Machine-learning estimates, not calculations

Formula  Symmetry  System  Theory  Migration barrier [eV]
zircon-type HfSiO4  I4_1/amd, no. 141  interstitial Mn (Mn(i)) diffusion, charge state 0  ML-predicted HSE  0.65
GaAs  -  interstitial Si (Si(i)) diffusion, charge state +1  ML-estimated r²SCAN  0.82
Ta  Im-3m  Mg migration by the vacancy mechanism, bcc, on Ta's site, paired with a vacancy of Ta  ML-estimated r²SCAN  0.75
Cu2O  Pn-3m  Ga migration by the interstitial mechanism, cuprite, charge +3  surrogate HSE  0.52
rutile GeO2  P4_2/mnm, no. 136  interstitial Cd (Cd(i)) diffusion, charge state +2  surrogate r²SCAN  0.25
3C-SiC  F-43m, no. 216  vacancy-assisted diffusion of substitutional Mo on C sites, charge state -1  ML-estimated r²SCAN  4.79
CdTe  -  interstitial Ti (Ti(i)) diffusion, charge state +4  ML-predicted r²SCAN  1.3
MgO  -  vacancy-assisted diffusion of substitutional P on O sites, charge state +1  surrogate r²SCAN  3.11